Machine-learning estimates, not calculations

| compound | theory | remark | work of separation [J/m²] |
|---|---|---|---|
| cubic TaC(100)/cubic LaPb₃(110) stack | surrogate r²SCAN+rVV10 | - | 1.33 |
| tetragonal TaRu(101)/hexagonal YSi₂(101̄0) stack | surrogate r²SCAN+rVV10 | - | 3.31 |
| fcc Cu(100)/SnSe(100) [Pnma] stack | surrogate r²SCAN+rVV10 | this method failed a lab check: work of separation | 1.2 |
| TiAl(101) deposited on Li-terminated LiAlO₂(101) | surrogate r²SCAN+rVV10 | this method failed a lab check: a work of adhesion's change between two substrates | 1.14 |